Estimates for ideal, clean interfaces

Within ML-estimated r2SCAN+rVV10, hexagonal Re (0001) grown on tetragonal VNi3 (001) is found to have a work of separation per unit area of 6.1 J m-2.
Within ML-estimated r2SCAN+rVV10, Im-3m Cr(110) on F-43m GaAs(110) (remark: this method failed a lab check: work of separation) is found to have a work of separation per unit area of 2.54 J m-2.
hexagonal Mo2GaC (10-10) grown on trigonal Ag2F (01-11) was studied in ML-estimated r2SCAN+rVV10, where its work of separation per unit area equals 1.32 J m-2.
Pm-3m ZrIr3(100) on P63/mmc Cd(10-11) was studied in ML-estimated r2SCAN+rVV10, where its work of separation per unit area equals 3.74 J m-2.
cubic GaAs (100) grown on monoclinic HfSe3 (001) was studied in ML-estimated r2SCAN+rVV10, where its work of separation per unit area equals 0.44 J m-2.
Within ML-estimated r2SCAN+rVV10, Im-3m W(100) on Cmme Pb2OClF(010) (remark: this method failed a lab check: work of separation) is found to have a work of separation per unit area of 1.02 J m-2.
fcc Cu (100) grown on hexagonal MnAs (10-10) was studied in ML-estimated r2SCAN+rVV10, where its work of separation per unit area equals 1.98 J m-2.
monoclinic HfTe3 (001) grown on double perovskite Ca3WO6 (001) was studied in ML-estimated r2SCAN+rVV10 (remark: this method failed a lab check: work of separation), where its work of separation per unit area equals 0.47 J m-2.
P4/mmm BaNb4O6(001) on Fm-3m Pt(111) was studied in ML-estimated r2SCAN+rVV10, where its work of separation per unit area equals 2.45 J m-2.
Within ML-estimated r2SCAN+rVV10, rhombohedral PtTe (0001) grown on rhombohedral InF3 (0001) (remark: this method failed a lab check: work of separation) is found to have a work of separation per unit area of 0.16 J m-2.
Within ML-estimated r2SCAN+rVV10, tetragonal Zr2Ni (110) grown on body-centered cubic W (100) is found to have a work of separation per unit area of 5.32 J m-2.
L12 ThRh3 (100) grown on CsCl-type HoRh (111) was studied in ML-estimated r2SCAN+rVV10, where its work of separation per unit area equals 4.12 J m-2.
Within ML-estimated r2SCAN+rVV10, GdFeO3-type SrRuO3 (010) grown on cubic Ir (110) is found to have a work of separation per unit area of 3.8 J m-2.
Within ML-estimated r2SCAN+rVV10, tetragonal Nb21S8 (110) grown on tetragonal CoPt (001) is found to have a work of separation per unit area of 4.58 J m-2.
body-centered cubic Ta (100) grown on hexagonal MoSe2 (0001) was studied in ML-estimated r2SCAN+rVV10 (remark: this method failed a lab check: work of separation), where its work of separation per unit area equals 1.76 J m-2.
I4/mmm In(110) on P4/n SrBr2(100) was studied in ML-estimated r2SCAN+rVV10 (remark: this method failed a lab check: work of separation), where its work of separation per unit area equals 0.35 J m-2.
Within ML-estimated r2SCAN+rVV10, orthorhombic PdF4 (100) grown on hexagonal BaNiO3 (10-10) is found to have a work of separation per unit area of 1.64 J m-2.
NaCl-type PaN (100) grown on cubic La (111) was studied in ML-estimated r2SCAN+rVV10, where its work of separation per unit area equals 2.11 J m-2.
tetragonal Na3PaF8 (110) grown on α-CaF2 (110) was studied in ML-estimated r2SCAN+rVV10, where its work of separation per unit area equals 0.56 J m-2.
hexagonal LaGa2 (0001) grown on monoclinic TaTe2 (20-1) was studied in ML-estimated r2SCAN+rVV10, where its work of separation per unit area equals 1.81 J m-2.
tetragonal NbPd3 (112) grown on tetragonal TiAl3 (101) was studied in ML-estimated r2SCAN+rVV10, where its work of separation per unit area equals 3.8 J m-2.
Within ML-estimated r2SCAN+rVV10, hexagonal Ti2GaC (0001) grown on cubic Mo3Ge (100) is found to have a work of separation per unit area of 4.3 J m-2.
Within ML-estimated r2SCAN+rVV10, monoclinic Nb2Se (100) grown on cubic HfC (100) is found to have a work of separation per unit area of 2.15 J m-2.
Within ML-estimated r2SCAN+rVV10, hexagonal Ta2GaC (0001) grown on monoclinic NbTe2 (20-1) is found to have a work of separation per unit area of 1.98 J m-2.
Within ML-estimated r2SCAN+rVV10, hexagonal NbAu2 (10-10) grown on rhombohedral Bi2Se3 (0001) (remark: this method failed a lab check: work of separation) is found to have a work of separation per unit area of 2 J m-2.
tetragonal Bi2O2Te (103) grown on rhombohedral AgScO2 (01-12) was studied in ML-estimated r2SCAN+rVV10, where its work of separation per unit area equals 0.81 J m-2.
tetragonal MnPd (110) grown on orthorhombic ZrSi (001) was studied in ML-estimated r2SCAN+rVV10, where its work of separation per unit area equals 3 J m-2.
P4/mmm TiAl(001) on Pm-3m KMgF3(100) was studied in ML-estimated r2SCAN+rVV10 (remark: this method failed a lab check: work of separation), where its work of separation per unit area equals 1.38 J m-2.
trigonal Co2AlSi2 (0001) grown on α-Ga (001) was studied in ML-estimated r2SCAN+rVV10, where its work of separation per unit area equals 1.87 J m-2.
a film of Ca (001) on Al-terminated γ-LiAlO2-type LiAlO2 (101) was studied in ML-estimated r2SCAN+rVV10 (remark: this method failed a lab check: a work of adhesion's change between two substrates), where its interface separation energy equals 1.92 J m-2.
orthorhombic GeSe (100) grown on rhombohedral LaCuO2 (01-12) was studied in ML-estimated r2SCAN+rVV10, where its work of separation per unit area equals 0.62 J m-2.
Within ML-estimated r2SCAN+rVV10, I-43m Pd16S7(110) on Im-3m Cr(110) is found to have a work of separation per unit area of 3.93 J m-2.